Compound & Symmetry & Case & Theory & Remark & Result \\
\hline
Ti3Sr on amorphous SiO2 & - & - & ML-r2SCAN & a learned potential made the glass; this method failed a lab check & effective metal work function 2.85 eV \\
amorphous Ti0.6Al0.4O1.31N0.33/3C-SiC insulator-semiconductor interface & - & - & ML-r²SCAN with hybrid band edges & a learned potential made the glass; this method failed a lab check & ΔEc (Ti0.6Al0.4O1.31N0.33 relative to 3C-SiC) 0.81 eV \\
tetragonal As2 In3 P1 & I4/mmm, tetragonal & (310) facet & ML-r²SCAN+rVV10 & - & work function φ 4.64 eV \\
Ta3CGa3 & P21/m & - & ML-HSE06 & - & estimated band gap Eg 0.00 eV \\
tetragonal O4 Pb1 Si1 & I41md, tetragonal & (100) facet & ML-r2SCAN & - & ionisation energy 7.53 eV \\
melt-quenched amorphous Ti83P17 & - & - & ML-r2SCAN & a learned potential made the glass & mass density (ρ) 4.59 g/cm³ \\
trigonal O6 Sr1 Te1 W1 & P312, trigonal & - & ML-r2SCAN & - & formation enthalpy -2.13 eV/atom \\
rhombohedral Li1 N8 Ti4 V3 & R-3m, rhombohedral & - & ML-r2SCAN & - & estimated band gap Eg 0.00 eV \\